{"compound": "SrSi2O5", "space_group": "#2", "system": "Sr and Si on each other's sites, charge: 0", "method": "ML-DFT (r2SCAN)", "formation energy of a pair of neighbouring anti-site defects [eV]": 6.53}
{"compound": "amorphous Zr oxynitride with 37% N", "method": "ML-r2SCAN+rVV10", "remark": "a learned potential made the glass", "E [GPa]": 150}
{"compound": "MoScBiO6", "space_group": "#163", "system": "(0001) facet, from the bulk band edges", "method": "ML-DFT (r2SCAN)", "ionisation energy [eV]": 4.96}
{"compound": "TiPtSn(100)/BaB2Se6(001)", "method": "ML-r2SCAN+rVV10", "remark": "this method failed a lab check", "separation work [J m⁻²]": 1.25}
{"compound": "Bi2Ge2O7", "space_group": "#12", "method": "ML-HSE06 with spin-orbit coupling where it matters, over all directions", "average electron effective mass [m₀]": 0.51}
{"compound": "TiSrN2", "space_group": "#166", "system": "(0001) facet", "method": "ML-DFT (r2SCAN)", "E_vac − E_F [eV]": 2.26}
{"compound": "Ga4Ba3Ge2", "space_group": "#47", "system": "(013) facet", "method": "ML-DFT (r2SCAN)", "E_vac − E_F [eV]": 3.13}
{"compound": "NbH2 on Si(001)", "method": "ML-DFT (r2SCAN)", "energy per unit interface area [J m⁻²]": 1.11}
{"compound": "ZnGdSi3", "space_group": "#107", "system": "migration of the zinc vacancy, path: the easiest", "method": "ML-r2SCAN on a learned potential's paths", "migration barrier [eV]": 0.59}
{"compound": "1T-TaSe2/monolayer PtTe2", "method": "ML-r2SCAN+rVV10 with HSE06 band edges", "remark": "this method failed a lab check", "n-type barrier height [eV]": 0.79}
{"compound": "Ni2Ge on AlGaSb2(110)", "method": "ML-DFT (r2SCAN)", "energy per unit interface area [J m⁻²]": 0.73}
{"compound": "Cu3EuSe3", "space_group": "#148", "method": "ML-hybrid DFT (HSE06)", "predicted bandgap energy [eV]": 0.00}
{"compound": "melt-quenched amorphous 47.1La2O3·33.8TiO2·19.1HfO2", "method": "ML-r2SCAN with HSE06's shift", "remark": "a learned potential made the glass; this method failed a lab check", "predicted optical band gap (Tauc) [eV]": 4.69}
{"compound": "In2Zn2F7", "space_group": "#12", "method": "ML-hybrid DFT (HSE06)", "predicted bandgap energy [eV]": 0.00}
{"compound": "B28P5N15O12", "space_group": "#2", "method": "ML-DD-RSH-CAM", "predicted bandgap energy [eV]": 4.44}
{"compound": "PdIr5W2", "space_group": "#38", "method": "ML-DFT (r2SCAN)", "unscreened plasma frequency [eV]": 3.85}